Compound & Symmetry & Functional & Remark & Result \\
\hline
MgO₉Pb₂Sr₃Zn & P4mm & ML-r²SCAN & without LO-TO splitting & highest-frequency Γ mode without LO–TO splitting 655 cm⁻¹ \\
NpO₆PbPt & P6₃/m & ML-r²SCAN & - & E_f -1.83 eV atom⁻¹ \\